Neural-network predictions (not first-principles results):

Within ML-hybrid DFT (HSE06), N incorporated on the O sublattice in Sc₃GaO₆ (No. 148) (remark: further charges may be stable) is found to have a transition level above valence band (0/-1) of 2.21 eV.
Within ML-hybrid DFT (HSE06), Li incorporated on the Sr sublattice in Sr₄AlNbO₈ (No. 14) (remark: further charges may be stable) is found to have a transition level above valence band (0/-1) of 0.84 eV.
Within ML-hybrid DFT (HSE06), V on Ga's site in MgGaF5 (C2221) (remark: further charges may be stable) is found to have a transition level above valence band (0/-1) of 6.84 eV.
Within ML-r2SCAN with HSE06 band edges, Mg incorporated on the Al sublattice in ZnAl₂S₄ (zinc thioaluminate) (No. 227) (remark: further charges may be stable) is found to have a transition level above valence band (0/-1) of 0.40 eV.
The Sn vacancy in ZnSnAsP (No. 9) was studied in ML-hybrid DFT (HSE06) (remark: further charges may be stable), where its transition level above valence band (0/-1) equals 1.23 eV.
Within ML-r2SCAN+rVV10 with HSE06 band edges, the N vacancy in C₃H₁₁N₆O₃PS₂ (No. 2) (remark: further charges may be stable) is found to have a transition level above valence band (0/-1) of 3.01 eV.
Within ML-hybrid DFT (HSE06), Be incorporated on the B sublattice in Cu₂B₂SeS₃ (No. 5) (remark: further charges may be stable) is found to have a transition level above valence band (0/-1) of 0.04 eV.
Mg incorporated on the Ga sublattice in GaAl₂Sb₃ (No. 9) was studied in ML-hybrid DFT (HSE06) (remark: further charges may be stable), where its transition level above valence band (0/-1) equals 0.01 eV.
Zn incorporated on the Ga sublattice in Ga₂S₃ (gallium sesquisulfide) (No. 141) was studied in ML-r2SCAN with HSE06 band edges (remark: further charges may be stable), where its transition level above valence band (0/-1) equals 0.51 eV.
A native P interstitial in ZnInGa₂P₅ (No. 88) was studied in ML-r2SCAN with HSE06 band edges (remark: further charges may be stable), where its transition level above valence band (0/-1) equals 0.96 eV.
Within ML-r2SCAN with HSE06 band edges, interstitial Mg in Mg2Al2S5 (P-3m1) (remark: further charges may be stable) is found to have a transition level above valence band (0/-1) of 3.02 eV.
Within ML-hybrid DFT (HSE06), N incorporated on the Se sublattice in Ba₂GeTe₂Se₂ (No. 11) (remark: further charges may be stable) is found to have a transition level above valence band (0/-1) of 0.43 eV.
The P vacancy in Cd₂SnSiP₄ (No. 82) was studied in ML-r2SCAN with HSE06 band edges (remark: further charges may be stable), where its transition level above valence band (0/-1) equals 1.20 eV.
Within ML-DD-RSH-CAM, the S vacancy in AlAsS₄ (No. 82) (remark: further charges may be stable) is found to have a transition level above valence band (0/-1) of 2.97 eV.
Within ML-hybrid DFT (HSE06), P vacancy in ZnAl2SnP4 (I-42m) (remark: further charges may be stable) is found to have a transition level above valence band (0/-1) of 1.53 eV.
Be on Zn's site in Ca3Cu2Zn2As4 (P-3m1) was studied in ML-hybrid DFT (HSE06) (remark: further charges may be stable), where its transition level above valence band (0/-1) equals 0.60 eV.
Vanadium incorporated on the Ni sublattice in Ni₂SiPtO₆ (No. 14) was studied in ML-hybrid DFT (HSE06) (remark: further charges may be stable), where its transition level above valence band (0/-1) equals 3.07 eV.
As incorporated on the S sublattice in hexagonal beta-copper thiocyanate was studied in ML-r2SCAN with HSE06 band edges (remark: further charges may be stable), where its transition level above valence band (0/-1) equals 1.26 eV.
Within ML-hybrid DFT (HSE06), Nd on Cu's site in Cu2Al2SeS3 (C2) (remark: further charges may be stable; 4f levels left out) is found to have a transition level above valence band (0/-1) of 2.61 eV.
Within ML-hybrid DFT (HSE06), Pd incorporated on the Ga sublattice in AgCd₂GaSe₄ (No. 121) (remark: further charges may be stable) is found to have a transition level above valence band (0/-1) of 0.75 eV.
Li on Ho's site in Ba6LiHoTe7S (Fd-3m) was studied in ML-r2SCAN+rVV10 with HSE06 band edges (remark: further charges may be stable; 4f levels left out), where its transition level above valence band (0/-1) equals 0.34 eV.
Sc on H's site in C2H3F2NO (P21/c) was studied in ML-hybrid DFT (HSE06) (remark: further charges may be stable), where its transition level above valence band (0/-1) equals 5.39 eV.
Within ML-r2SCAN with HSE06 band edges, Li incorporated on the La sublattice in Ca₂LaAgSe₄ (No. 10) (remark: further charges may be stable) is found to have a transition level above valence band (0/-1) of 0.09 eV.
Mg on Y's site in YZnAsO (P4/nmm) was studied in ML-hybrid DFT (HSE06) (remark: further charges may be stable), where its transition level above valence band (0/-1) equals 0.00 eV.
Fe incorporated on the In sublattice in CaInF₅ (No. 15) was studied in ML-hybrid DFT (HSE06) (remark: further charges may be stable), where its transition level above valence band (0/-1) equals 5.10 eV.
Within ML-r2SCAN with HSE06 band edges, Si incorporated on the N sublattice in C₁₀H₁₂N₆O (No. 15) (remark: further charges may be stable) is found to have a transition level above valence band (0/-1) of 2.56 eV.
B incorporated on the O sublattice in SI₂O₆ (iodosyl sulfate) (No. 15) was studied in ML-r2SCAN+rVV10 with HSE06 band edges (remark: further charges may be stable), where its transition level above valence band (0/-1) equals 1.66 eV.
Pb incorporated on the Tl sublattice in Tl₂Ag₂GeSe₃S₃ (No. 2) was studied in ML-r2SCAN with HSE06 band edges (remark: further charges may be stable), where its transition level above valence band (0/-1) equals 0.96 eV.
Within ML-r2SCAN with HSE06 band edges, W incorporated on the Nb sublattice in BaNbSbO₆ (No. 163) (remark: further charges may be stable) is found to have a transition level above valence band (0/-1) of 3.99 eV.
O incorporated on the N sublattice in Sn₃N₄ (tin(IV) nitride) (No. 227) was studied in ML-hybrid DFT (HSE06) (remark: further charges may be stable), where its transition level above valence band (0/-1) equals 2.03 eV.
Within ML-r2SCAN with HSE06 band edges, Co incorporated on the Ga sublattice in chalcopyrite GaAlP₂ (remark: further charges may be stable) is found to have a transition level above valence band (0/-1) of 0.58 eV.